Estimated by a model fitted to DFT

Task: estimate the ML-predicted r2SCAN+rVV10 result for the Pnma LaGaO3(001)/Pnma LaCrO3(100) interface.
Answer: work of separation 3.27 J/m²

Task: estimate the ML-predicted r2SCAN+rVV10 result for the Fm-3m Au(110)/Pnma YAlO3(100) interface (remark: this method failed a lab check: work of separation).
Answer: work of separation 1.11 J/m²